ML estimates for possibly hypothetical materials:

Ba2Ge5N8 (space group Pmn21, no. 31)
functional: ML-r2SCAN shifted to the HSE06 gap
n(589 nm): 2.22

Sn5Ag3Ho2 (space group Cmc21, no. 36)
functional: ML-DFT-r2SCAN
remark: 4f levels left out
predicted Eg (with SOC): 0.00 eV

MgZrNi2Bi2 (space group I-42d)
functional: ML-DFT-r2SCAN
effective hole mass parallel to the ab plane: 0.36 mₑ

HfBi (space group P213)
functional: ML-DFT-r2SCAN
elastic modulus: 127 GPa

Sn5Ga3 (space group I4/mmm, no. 139)
functional: ML-DFT-r2SCAN
elastic modulus: 24.7 GPa

PdTaS (space group P4/nmm, no. 129)
functional: ML-DFT-r2SCAN
absorptive part of the interband relative permittivity at 3 eV: 12.2

Hf2Pd on top of InGaAs2 (001)
functional: ML-r2SCAN with HSE06 band edges
remark: this method failed a lab check
hole injection barrier: 0.66 eV

Pt6Au2Mo (space group C2/m, no. 12)
functional: ML-DFT-r2SCAN
spectral reflectance R(λ) at 633 nm: 71.2 %

Ni2V3W(PO4)6 (space group P1)
functional: ML-DFT-r2SCAN
magnetic moment per atom: 0.027 μB per atom

Cr10Zn25Ca2Ba (space group Cmmm, no. 65)
functional: ML-DFT-r2SCAN
transport spin polarization: 11 %

Cu4Zn2Mg3Ca6 (space group Immm, no. 71)
functional: ML-DFT-r2SCAN
absorptive part of the interband relative permittivity at 1.25 eV: 22.4

Co15In4Zn12Al5 (space group P63/mcm, no. 193)
functional: ML-DFT-r2SCAN
lowest-energy plasmon: 14.7 eV

MoBaO4 (space group I41/a, no. 88)
functional: ML-DFT-HSE06
magnetization: 0.000 T

Mn3Cr3Zr2O16 (space group P-42m)
functional: ML-r2SCAN+U
predicted volumetric deformation potential of the energy gap: -0.12 eV

AsSiTe3 (space group P1), at 300 K
functional: ML-r2SCAN+rVV10
Γ_4ph as a percentage of Γ_total for heat-carrying phonons: 10.4

(010)-oriented Y2S3 surface (space group Pbcn, no. 60), from the bulk band edges
functional: ML-DFT-HSE06
conduction band minimum below the vacuum level: 3.88 eV